Every entry in this file is a machine-learned estimate of what the listed functional would return, not a calculated or measured result. Some random noise has been added.

ML-estimated r2SCAN predicts the dopant segregation energy (best interface site relative to the semiconductor interior, negative if the interface is preferred) for one Zr atom in an interstitial position sitting between the NiSi film and the Ge(111) surface (remark: an idealized interface) to be -2.3 eV.
The table lists the ML-estimated r2SCAN energy of segregation (dopant at the optimal interface site minus dopant in the semiconductor) for the H interstitial at an interface site in the CaGe/Si(001) stack (remark: an idealized interface) as -1.42 eV.
Entry for the Zn-on-Si substitution at the buried interface of amorphous Hf0.5Zr0.5O1.45N0.36-covered Si(001) (remark: an idealized interface; a learned potential made the glass): ML-estimated r2SCAN segregation energy (negative when the best interface site is more stable than a site inside the semiconductor) = 0.1 eV.
The short answer is that the ML-estimated r2SCAN segregation energy (minimum dopant energy over interface sites minus its energy within the semiconductor) for the Sc interstitial at the junction of EuSi2 (ThSi2 type) and Si(110) (remark: an idealized interface) is -3.5 eV.
If you need the interface segregation energy for Ga on a host lattice site located at the SiGe(001)/Sc boundary (remark: an idealized interface), ML-estimated r2SCAN gives about -0.79 eV.
Evaluating the dopant segregation energy for S occupying one Si site at the interface that Si(111) forms with HfNi2Si2 (relaxed from COD 1539240) (remark: an idealized interface) with ML-estimated r2SCAN gives -2.6 eV.
For reference, the ML-estimated r2SCAN best-site segregation energy for substitutional Sn placed at the VIr-on-Si(001) interface (remark: an idealized interface) is -0.2 eV.
Density functional theory with ML-estimated r2SCAN puts the interface segregation energy (referenced to the dopant inside the semiconductor, negative if the best interface site attracts it) for the Ni_i defect at the Si(001) face beneath a layer of HfGe (remark: an idealized interface) at -2.7 eV.
For the amorphous Hf0.9Si0.1O1.45N0.36/SiGe(001) heterointerface hosting a single F interstitial (remark: an idealized interface; a learned potential made the glass), the interface segregation energy (lowest-energy interface site minus semiconductor bulk site) expected from ML-estimated r2SCAN is -1.9 eV.
Turning to S substituting for Si at the plane of contact between WNi4 (relaxed from COD 1523560) and Si(001) (remark: an idealized interface), the ML-estimated r2SCAN segregation energy (dopant energy at the best interface site minus that inside the semiconductor) amounts to -2.1 eV.
In ML-estimated r2SCAN, the segregation energy (best interface site versus semiconductor bulk, negative values favour pile-up) associated with Al at an interstitial site at the buried interface of Ni3Ge-covered Si(001) (remark: an idealized interface) is -1.60 eV.
ML-estimated r2SCAN | the Sn_Si substitutional defect at the SiGe(001) face beneath a layer of NbSi2 (remark: an idealized interface) | dopant segregation energy (positive if the dopant prefers the semiconductor interior to every interface site) | -0.5 eV
The value we adopt for the ML-estimated r2SCAN interfacial segregation energy (energy at the preferred interface site, taking the semiconductor interior as zero) of interstitial C at the ScRu/Si(111) interface (remark: an idealized interface) is -2.82 eV.
